Approximate values from a learned model for real and hypothetical materials

formula & space group & method & remark & result \\
\hline
Ce₂Ir₃Sr (123̄2) surface & R3̄m & ML-r2SCAN meta-GGA & - & surface energy per unit area 1.1 J/m^2 \\
La₀.₅Bi₀.₅Al₀.₅Sc₀.₅O₃/BaTiO₃ heterojunction, (001) orientation, at the in-plane lattice constant of Ba₀.₅Sr₀.₅TiO₃ & - & an ML model of a dielectric-dependent hybrid+SOC & this method failed a lab check & ΔE_c (BaTiO₃ relative to La₀.₅Bi₀.₅Al₀.₅Sc₀.₅O₃) -1.2 eV \\
Al0.375Ga0.625As0.6875P0.3125/AlAs on GaAs(001) & - & ML-HSE06+SOC & this method failed a lab check & ΔE_c (AlAs relative to Al₀.₃₇₅Ga₀.₆₂₅As₀.₆₈₇₅P₀.₃₁₂₅) -0.2 eV \\
amorphous Ta₁₇.₉Si₇.₂Y₆.₃O₆₈.₆ & - & ML-HSE06 hybrid DFT & a learned potential made the glass & estimated band gap E_g including band-tail states 4.9 eV \\
Ba₁₃O₁₆Ra₃ & Im3̄m & ML-HSE06 hybrid DFT & - & electronic dielectric constant 3.7 \\
amorphous Ta₁₅.₇Si₈.₉Hf₆.₁O₆₉.₃ & - & ML-r²SCAN+rVV10 & a learned potential made the glass & mass density 6.3 g/cm^3 \\
In₀.₈₁₂₅Ga₀.₁₈₇₅As/In₀.₁₈₇₅Ga₀.₈₁₂₅As heterojunction, (001) orientation, at the in-plane lattice constant of In₀.₂₇₅Al₀.₇₂₅As & - & ML-HSE06+SOC & this method failed a lab check & ΔE_c (In₀.₁₈₇₅Ga₀.₈₁₂₅As relative to In₀.₈₁₂₅Ga₀.₁₈₇₅As) 0.3 eV \\
B₂La₂Sn₃ & Cmcm & ML-r2SCAN meta-GGA & - & plasma frequency 3.2 eV \\